Q: What does ML-DFT-r2SCAN give for strontium selenate (space group Pbcn, orthorhombic)?
A: The high-frequency dielectric constant ε$_{∞}$ is 2.82.

Task: estimate the ML-r2SCAN+rVV10 result for the (101) surface of La$_{5}$CuS$_{8}$ (lanthanum copper sulfide) (space group C2, monoclinic).
Answer: surface energy per unit area 0.80 J/m^2

Task: estimate the ML-DFT-r2SCAN result for the (105) surface of Mg-Ga-Sn compound MgGaSn$_{2}$ (space group P4/mmm, tetragonal).
Answer: WF 3.98 eV

Task: estimate the ML-DFT-r2SCAN result for the Ti-Rh-Cu compound TiRh$_{2}$Cu (space group Fm$\bar{3}$m, cubic).
Answer: formation energy per atom -0.57 eV atom⁻¹

Task: estimate the ML-r2SCAN+rVV10 with HSE06 band edges result for Pm-3m HoRh(110) on P4/nmm LaCuOSe(100) (remark: this method failed a lab check; 4f levels left out).
Answer: E$_{c}$ − E$_{F}$ at the interface 1.16 eV

Q: What does ML-r2SCAN+U give for C$_{4}$SnGeO$_{8}$ (space group Immm, orthorhombic)?
A: The bulk modulus B$_{0}$ is 31.3 GPa.

Task: estimate the ML-r2SCAN+rVV10 result for non-crystalline SnSiTeSe (atomic ratio Sn:Si:Te:Se = 30:19:14:37) (remark: a learned potential made the glass).
Answer: mass density (ρ) 4.72 g cm⁻³

Task: estimate the ML-DFT-HSE06 result for K$_{2}$AgAuH$_{6}$ (potassium silver gold hydride) (space group I4/mmm, tetragonal).
Answer: predicted energy band gap 2.08 eV

Task: estimate the ML-DFT-PBEsol result for MgPd$_{5}$Te$_{2}$ (magnesium palladium telluride) (space group I4/mmm, tetragonal).
Answer: predicted energy band gap 0.00 eV

Task: estimate the ML-r2SCAN+rVV10 result for C2/m As2Te3(201) on Pm-3m BaSnO3(110), fit 2 (remark: this method failed a lab check).
Answer: W$_{sep}$ 0.43 J/m^2

Task: estimate the ML-DFT-r2SCAN result for La2GeO4Se (space group Pbcm).
Answer: electronic dielectric permittivity ε$_{el}$ (r2SCAN meta-GGA) 5.12

Task: estimate the ML-r2SCAN+rVV10 result for CaP$_{2}$S$_{6}$ (space group C2/c, monoclinic).
Answer: electron effective mass 1.53 m_e

Task: estimate the ML-DFT-r2SCAN result for a crystalline V$_{3}$MoC$_{4}$ electrode on ZrO$_{2}$, with 7 interfacial O atoms per nm² (remark: a learned potential made the glass).
Answer: W$_{sep}$ (unrelaxed) 3.11 J/m^2

Task: estimate the ML-r2SCAN+U result for a neutral Mg vacancy (V$_\text{Mg}$) in Mg$_{38}$TeO$_{40}$ (space group Cm, monoclinic) (μ_Mg at the Mg-rich limit).
Answer: ΔE$_{f}$ 2.09 eV

Q: What does ML-r2SCAN with HSE06 band edges give for a H interstitial (H$_\text{i}$) in ordered Ge$_{0.5}$Sn$_{0.5}$O$_{2}$ (space group Cmmm, orthorhombic) (remark: further charges may be stable)?
A: The (+/0) donor level above the valence band is 2.95 eV.

Task: estimate the ML-r2SCAN+rVV10 result for C6H3Cl3N2 (space group Pca21).
Answer: m$_{h}$ 6.5 m_e

Task: estimate the ML-r2SCAN with HSE06 band edges result for the ErBi–AlGaAs$_{2}$ (001) interface (remark: this method failed a lab check; 4f levels left out).
Answer: E$_{c}$ − E$_{F}$ at the interface 0.83 eV

Q: What does ML-r2SCAN+rVV10 give for K$_{3}$CePu$_{2}$S$_{6}$ (potassium cerium plutonium sulfide) (space group C2/m, monoclinic)?
A: The m$_{h}$ is 27.0 m_e.

Q: What does ML-DFT-HSE06 give for LuScZr$_{2}$S$_{6}$ (lutetium scandium zirconium sulfide) (space group P2$_{1}$/m, monoclinic)?
A: The predicted energy band gap is 0.00 eV.

Task: estimate the ML-r2SCAN+rVV10 result for the (110) surface of LuBi$_{2}$O$_{4}$Cl (space group P4/mmm, tetragonal).
Answer: surface energy per unit area 0.86 J/m^2

Task: estimate the ML-DFT-r2SCAN result for Y$_{5}$Hf$_{2}$Mn$_{3}$Al$_{12}$Ru$_{8}$ (space group I$\bar{4}$2m, tetragonal).
Answer: bulk modulus B$_{0}$ 125 GPa

Q: What does ML-r2SCAN and HSE06 give for YCu$_{2}$(SO$_{4}$)$_{4}$ (space group C2/m, monoclinic)?
A: The high-frequency dielectric constant ε$_{∞}$ is 2.96.

Q: What does ML-DFT-r2SCAN give for amorphous Mg76P24 (remark: a learned potential made the glass)?
A: The ΔE$_{f}$ is -0.32 eV atom⁻¹.

Task: estimate the ML-r2SCAN with HSE06 band edges result for N on O's site in Sr6YRh(BO3)6 (space group R-3) (in the growth that favours it most) (remark: further charges may be stable).
Answer: E$_{form}$ (E$_{F}$ at midgap) 3.40 eV

Task: estimate the ML-r2SCAN+rVV10 result for monolayer BiOBr on AuAl2(111).
Answer: W$_{ad}$ (unrelaxed) 0.33 J/m^2

Q: What does ML-r2SCAN+rVV10 give for TiAl (101) on top of LaPO$_{4}$ (001) (monazite type) (remark: this method failed a lab check)?
A: The W$_{sep}$ is 1.03 J/m^2.

Task: estimate the ML-r2SCAN with HSE06 band edges result for the V–diamond (110) interface (remark: this method failed a lab check).
Answer: E$_{c}$ − E$_{F}$ at the interface 4.32 eV

Q: What does ML-r2SCAN+rVV10 with HSE06 band edges give for Fm-3m TiN(100) on C2/m Lu2Si2O7(010), fit 3 (remark: this method failed a lab check)?
A: The E$_{c}$ − E$_{F}$ at the interface is 2.21 eV.

Task: estimate the ML-DFT-r2SCAN result for AcP3N6 (space group P-4m2).
Answer: modulus of rigidity 104 GPa

Task: estimate the ML-r2SCAN+rVV10 with HSE06 band edges result for the LuVO$_{4}$ (110) [I4$_{1}$/amd]/Pr$_{6}$MoO$_{12}$ (01$\bar{1}$2) [R$\bar{3}$] heterojunction (remark: 4f levels left out).
Answer: valence band offset E$_{v}$(LuVO$_{4}$) − E$_{v}$(Pr$_{6}$MoO$_{12}$) -1.19 eV

Task: estimate the ML-DFT-r2SCAN result for non-crystalline InGeSe (atomic ratio In:Ge:Se = 13:23:64) (remark: a learned potential made the glass).
Answer: ε$_{s}$ 11.6

Task: estimate the ML-r2SCAN+rVV10 result for TeO$_{2}$ (110) [P4$_{1}$2$_{1}$2] grown on PtCoO$_{2}$ (01$\bar{1}$2) [R$\bar{3}$m] (remark: this method failed a lab check).
Answer: W$_{sep}$ 0.88 J/m^2